Surrogate-model predictions

formula & theory & remark & result \\
\hline
Pm-3m LaCd(100)/Fd-3m HfMo₂(100) junction & estimated r²SCAN+rVV10 & - & ideal work of separation (W_sep) 3.56 J/m2 \\
P63/mmc PtSb(10-11) on I4/mmm In(110) & estimated r²SCAN+rVV10 & - & ideal work of separation (W_sep) 1.92 J/m2 \\
P6₃/mmc ZrNi₃(0001)/Imma BaAg₂(011) junction & estimated r²SCAN+rVV10 & - & ideal work of separation (W_sep) 2.05 J/m2 \\
Im-3m V(100)/Ia-3 Y₂O₃(110) junction & estimated r²SCAN+rVV10 & this method failed a lab check: work of separation & ideal work of separation (W_sep) 1.9 J/m2 \\
P6₃/mmc PdTe(0001)/F-43m NiMnSb(111) junction & estimated r²SCAN+rVV10 & - & ideal work of separation (W_sep) 2.99 J/m2 \\
P-3m1 PtTe₂(0001)/I-42d AgGaSe₂(101) junction & estimated r²SCAN+rVV10 & this method failed a lab check: work of separation & ideal work of separation (W_sep) 0.35 J/m2 \\
P-3m1 Ag2BaS2(0001) on R-3 SbI3(0001) & estimated r²SCAN+rVV10 & - & ideal work of separation (W_sep) 0.45 J/m2 \\
Cmcm Sr₃Sn₂O₇(100)/R-3m Ba₂NF(10-14) junction & estimated r²SCAN+rVV10 & - & ideal work of separation (W_sep) 1.32 J/m2 \\
interface between CoAl(110) and Hf-terminated SrHfO₃(010) & estimated r²SCAN+rVV10 & this method failed a lab check: a work of adhesion's change between two substrates & separation work 1.3 J/m2 \\
Pm-3m Ni3Si(110) on C2/m CoGe(110) & estimated r²SCAN+rVV10 & - & ideal work of separation (W_sep) 3.83 J/m2 \\
Cmcm ZrSi₂(001)/P6/mmm BaAg₅(10-10) junction & estimated r²SCAN+rVV10 & - & ideal work of separation (W_sep) 1.8 J/m2 \\
I41md TaP(103) on Fm-3m Ni(111) & estimated r²SCAN+rVV10 & - & ideal work of separation (W_sep) 3.59 J/m2 \\
R-3m CuAlO₂(01-12)/R-3m RbTbS₂(0001) junction & estimated r²SCAN+rVV10 & - & ideal work of separation (W_sep) 0.25 J/m2 \\
I-42m Cu₂ZnGeSe₄(001)/I-42m Cu₂CdSnTe₄(001) junction & estimated r²SCAN+rVV10 & - & ideal work of separation (W_sep) 0.45 J/m2 \\
Pm-3n Mo₃Si(100)/P4₃2₁2 ZnP₂(001) junction & estimated r²SCAN+rVV10 & this method failed a lab check: work of separation & ideal work of separation (W_sep) 2.84 J/m2 \\
P6₃/mmc Zn(0001)/R-3 NiTiO₃(10-11) junction & estimated r²SCAN+rVV10 & this method failed a lab check: work of separation & ideal work of separation (W_sep) 1.07 J/m2 \\
P2₁/c Pd₇Se₂(001)/R-3m RbLaO₂(10-14) junction & estimated r²SCAN+rVV10 & this method failed a lab check: work of separation & ideal work of separation (W_sep) 1.11 J/m2 \\
interface between Bi(0001) and Ni₂B(112) & estimated r²SCAN+rVV10 & this method has passed no lab check, and failed one on pairs that react & separation work 1.86 J/m2 \\
I4/mcm Co2B(101) on I4/mcm Fe2B(101) & estimated r²SCAN+rVV10 & - & ideal work of separation (W_sep) 4.54 J/m2 \\
R-3m RbLaO₂(10-14)/Fd-3m La₂Sn₂O₇(100) junction & estimated r²SCAN+rVV10 & - & ideal work of separation (W_sep) 1.44 J/m2 \\
Pm-3n Mo₃Si(100)/Fm-3m LaBi(100) junction & estimated r²SCAN+rVV10 & - & ideal work of separation (W_sep) 2.32 J/m2 \\
R-3m BaTiF₆(10-10)/R-3m BaNiF₆(10-10) junction & estimated r²SCAN+rVV10 & - & ideal work of separation (W_sep) 0.73 J/m2 \\
Cmcm Nb2B3(111) on I4/mmm WSi2(110) & estimated r²SCAN+rVV10 & - & ideal work of separation (W_sep) 3.59 J/m2 \\
Os(0001) on CaO(110) (rock salt structure) & estimated r²SCAN+rVV10 & this method failed a lab check: a work of adhesion's change between two substrates & separation work 1.55 J/m2 \\